bilayer AlGeTe$_{3}$ / ML-r2SCAN+rVV10 (remark: this method failed a lab check) / reversible work of separation per unit interface area: 0.249 J m⁻²
niobium boride Nb$_{2}$B (space group #140) / ML-DFT (r2SCAN) / ΔE$_{f}$: -0.51 eV per atom
intermetallic BaAg$_{2}$Ga (space group #166) / ML-DFT (r2SCAN) / ΔE$_{f}$: -0.27 eV per atom
cadmium zinc nickel fluoride CdZnNi$_{2}$F$_{8}$ (space group #65) / ML-r2SCAN+U and HSE06 / total (electronic + ionic) dielectric constant: 6.33
thallium vanadium chloride TlV$_{2}$Cl$_{6}$ (space group #12) / ML-r2SCAN+U+rVV10 / estimated band gap E$_{g}$: 0.00 eV
amorphous Si$_{11.3}$Ta$_{11}$Zr$_{9.1}$O$_{68.5}$ / ML-r2SCAN with HSE06's shift (remark: a learned potential made the glass; this method failed a lab check) / estimated Tauc-plot optical bandgap: 5.09 eV
amorphous Ca0.7Zn0.3O1 on 3C-SiC / ML-r2SCAN with hybrid band edges (remark: a learned potential made the glass; this method failed a lab check) / electron tunneling barrier: 1.52 eV
Y4Mg3Si2 (space group P2/m), (001) surface / ML-DFT (r2SCAN) / WF: 3.35 eV